Surrogate-model predictions

cubic Ta3Al2C (110) deposited on cubic Rb2PtCl6 (110) was studied in estimated r2SCAN+rVV10 (remark: this method failed a lab check: work of separation), where its ideal work of separation (W_sep) equals 1.39 J m-2.